Machine-learning estimates, not calculations

Compound; Functional; Separation work [J/m²]
SrPd2(100)/Fe3Al(100); ML-predicted r2SCAN+rVV10; 3.15